# A fitted model's guesses for known or invented materials (not first-principles results)

When a-Si$_{28}$Sb$_{34}$Te$_{38}$ is calculated with ML-r²SCAN+rVV10 (remark: a learned potential made the glass), the density is 5.02 g/cm³.

When the calcium iridium platinum silicide Ca$_{2}$Ir$_{3}$PtSi$_{4}$ in P$\bar{4}$m2 is calculated with ML-r2SCAN, the plasma frequency is 4.02 eV.

We ran ML-r2SCAN on tungsten containing dissolved magnesium at 600 kelvin and found that its free energy of segregation to grain boundaries is -0.77 eV.

We ran ML-r²SCAN+rVV10 on a two-layer CaHI slab (remark: this method failed a lab check) and found that its work of separation is 0.229 J/m².

We ran ML-r²SCAN+rVV10 on a-Ge$_{44}$Sb$_{10}$Te$_{46}$ (remark: a learned potential made the glass) and found that its formation energy is 0.08 eV/atom.

We ran ML-r²SCAN+U on a (0001) slab of BiCoTeO$_{6}$ in P$\bar{3}$1c (from the bulk band edges) and found that its ionization energy is 5.24 eV.

When the magnesium zirconium hydride MgZrH$_{4}$ in I4/mmm is calculated with ML-r2SCAN, the estimated band gap is 0.00 eV.

When Cu incorporated on the Sc sublattice in scandium orthoarsenate (ScAsO$_{4}$) in I4$_{1}$/amd (defect formation energy minimized over growth conditions) is calculated with ML-r²SCAN with HSE06 band edges (remark: further charges may be stable), the formation energy with Fermi level in mid gap is 1.12 eV.